ML estimates for materials that may not exist (not first-principles results).

Compound  Symmetry  Case  Theory  Remark  Result
CuPd(110) on Li2SiO3(100)  -  -  ML-r2SCAN+rVV10  this method failed a lab check  reversible work per unit area to separate the interface into two free surfaces 0.63 J/m^2
amorphous Al79Si15La6 oxide  -  -  ML-r2SCAN with HSE06's shift  a learned potential made the glass; this method failed a lab check  predicted optical band gap (Tauc) 6.41 eV
PbTiO3/SrZrxHf1−xO3 (x = 0.75) heterojunction, pseudomorphic on KTaO3(001)  -  -  an ML model of a dielectric-dependent hybrid+SOC  this method failed a lab check  CBO (second layer − the first layer) 2.09 eV
CsNd2TlTe4  R-3m, #166  300 K  ML-r2SCAN+rVV10  -  kL (no isotope scattering) 1.00 W/(m K)
VAt2  P-3m1, #164  -  ML-HSE06  -  high-frequency dielectric constant 5.29
c-BN(001)/Ho interface  -  -  ML-r²SCAN  -  interfacial energy γ 0.82 J/m^2
glassy GeSbTe (atomic ratio Ge:Sb:Te = 39:11:50)  -  -  ML-r2SCAN+rVV10  a learned potential made the glass  per-atom formation energy 0.07 eV atom⁻¹
CdTe(100)/K2PdCl4(100) heterojunction  -  -  ML-r2SCAN+rVV10 with HSE06 band edges  -  VBO (film − the substrate) 1.91 eV